| formula | theory | remark | result |
|---|---|---|---|
| Hg0.1875Cd0.6875Mg0.125Se/In0.125Al0.5Ga0.375Sb heterojunction, strained to Zn0.03Cd0.97S (001) | ML-HSE06 with spin–orbit coupling | this method failed a lab check | conduction band step from Hg0.1875Cd0.6875Mg0.125Se to In0.125Al0.5Ga0.375Sb 1.05 eV |
| ZnCdSe (Zn fraction 0.4375)/Cd0.6875Mg0.3125S0.75Te0.25 heterojunction, strained to InP (001) | ML-HSE06 with spin–orbit coupling | this method failed a lab check | conduction band step from Zn0.4375Cd0.5625Se to Cd0.6875Mg0.3125S0.75Te0.25 0.18 eV |